Estimated by a model fitted to DFT

α-Al2O3 [R-3c], P on Al's site next to interstitial C / ML-predicted HSE06 hybrid DFT (remark: shallow levels aren't counted) / transition level ε(2-/4-) measured from the VBM 6.91 eV
monoclinic HfO₂, Ti–Cu defect pair (Ti_Hf–Cuᵢ) / ML-predicted HSE06 hybrid DFT (remark: shallow levels aren't counted) / transition level ε(+/0) measured from the VBM 3.34 eV